Approximate values: calculated results with some random noise added.

The charge-state transition level (0/-1) under the CBM obtained with approximate HSE06 for Li substituting for Ga adjacent to Sc substituting for Ga (Li_Ga–Sc_Ga) in α-gallium mononitride is 2.6 eV.
Going by approximate r²SCAN, the impurity transfer energy from bulk GaN to bulk AlN for Mn_Al or Mn_Ga at the AlN/GaN(0001) interface (2.85 x 10^14 cm^-2) (remark: a nearly equal site gives another shift) should be -0.13 eV.
For interstitial Al diffusion in carborundum (F-43m, cubic, 3C, triply positive), the approximate r²SCAN E_mig for 3D diffusion is 3.0 eV.
At the approximate r2SCAN (VASP, relaxed) level, the ΦBn shift for substitutional Ga on Si site 4 (2 Ti and 4 Si neighbors) in layer 2 of the a-Ti₀.₅₀Si₀.₅₀/Si interface (sample 9) is 0.1 eV.
The formation energy of a vacancy for Rh-vacancy-assisted migration of Rh-site Nb in elemental rhodium (Fm-3m, cubic, fcc), according to approximate r²SCAN, is 2.2 eV.
Using approximate dielectric-dependent hybrid with spin–orbit coupling, we find that the valence band offset ΔEv (positive if lower in SrZr₀.₂₅Sn₀.₇₅O₃) for the BaTiO₃–SrSn₀.₇₅Zr₀.₂₅O₃ heterointerface, coherently strained to (001)-oriented BaTiO₃ is 0.88 eV.
